A fitted model's guesses:

Formula, Theory, Remark, Schottky barrier to the conduction band [eV]
film of Al(100) on SnO2(110), ML-r²SCAN+rVV10 with HSE06 band edges, this method failed a lab check, -0.46